Machine-learning estimates

We ran ML-r2SCAN shifted to the HSE06 gap on Sr3AlO4F (space group P-1, no. 2) and found that its threshold energy for direct absorption of 1 per micrometer is 6.2 eV.

When FeBi3MoP3O16 (space group Cc, no. 9) is calculated with ML-r2SCAN+U shifted to the HSE06 gap, the threshold energy for direct absorption of 1 per micrometer is 2.6 eV.

When SrAgOF (space group P4/nmm) is calculated with ML-r2SCAN shifted to the HSE06 gap, the threshold energy for direct absorption of 1 per micrometer is 3.1 eV.

We ran ML-r2SCAN shifted to the HSE06 gap on Ba7Ca2Mn5O20 (space group R-3m, no. 166) and found that its threshold energy for direct absorption of 1 per micrometer is 2.8 eV.

When BeZn2PCl3 (space group Ama2, no. 40) is calculated with ML-r2SCAN+rVV10 shifted to the HSE06 gap, the threshold energy for direct absorption of 1 per micrometer is 4.0 eV.

When LaAc(AlO3)2 (space group C2/c, no. 15) is calculated with ML-r2SCAN shifted to the HSE06 gap, the threshold energy for direct absorption of 1 per micrometer is 6.1 eV.

We ran ML-r2SCAN shifted to the HSE06 gap on KCoSeS (space group R3m, no. 160) and found that its threshold energy for direct absorption of 1 per micrometer is 2.3 eV.

We ran ML-r2SCAN+rVV10 shifted to the HSE06 gap on Rb5K4Pt2C4I5 (space group C2, no. 5) and found that its threshold energy for direct absorption of 1 per micrometer is 2.1 eV.

When BaZr2O5 (space group C2/m, no. 12) is calculated with ML-r2SCAN shifted to the HSE06 gap, the threshold energy for direct absorption of 1 per micrometer is 5.3 eV.

We ran ML-r2SCAN shifted to the HSE06 gap on Be2Ga2O5 (space group Ima2, no. 46) and found that its threshold energy for direct absorption of 1 per micrometer is 5.1 eV.

We ran ML-r2SCAN+rVV10 shifted to the HSE06 gap on NaCuZrSeS2 (space group Cmcm, no. 63) and found that its threshold energy for direct absorption of 1 per micrometer is 1.3 eV.

When Se8H6O2Cl2Cr4 (space group P-1) is calculated with ML-r2SCAN+rVV10 shifted to the HSE06 gap, the threshold energy for direct absorption of 1 per micrometer is 2.0 eV.

When Na4FeCoF9 (space group P21, no. 4) is calculated with ML-r2SCAN+U shifted to the HSE06 gap, the threshold energy for direct absorption of 1 per micrometer is 4.1 eV.

When Fe8Ge8As7PO48 (space group P-31c, no. 163) is calculated with ML-r2SCAN+U shifted to the HSE06 gap, the threshold energy for direct absorption of 1 per micrometer is 3.4 eV.

We ran ML-r2SCAN shifted to the HSE06 gap + SOC on AuN2Te (space group P-1) and found that its threshold energy for direct absorption of 1 per micrometer is 1.5 eV.

When K2Mg2SbAs (space group P4mm, no. 99) is calculated with ML-r2SCAN+rVV10 shifted to the HSE06 gap, the threshold energy for direct absorption of 1 per micrometer is 1.9 eV.